Estimates for ideal, clean interfaces

| Compound | Method | Ideal work of separation [J m⁻²] |
|---|---|---|
| P4₂/mnm MoO₂(001) covered by I4/mcm Co₂B(101) | ML-r2SCAN+rVV10 | 2.18 |
| P6222 NbGe2(10-10) on P213 PtAl(100) | ML-r2SCAN+rVV10 | 2.44 |
| Pm3̄n Nb₃Pt(100) covered by Im3̄m Mo(100) | ML-r2SCAN+rVV10 | 4.91 |
| P6/mmm TiB₂(101̄2) covered by Fm3̄m Au(110) | ML-r2SCAN+rVV10 | 3.47 |